Output of a DFT surrogate for materials that may not exist

compound, space group, theory, average linear CTE at 300 K (r2SCAN) [ppm/°C]
GaPdP, "Pnma, orthorhombic", "ML-r2SCAN, quasi-harmonic to first order", 13.3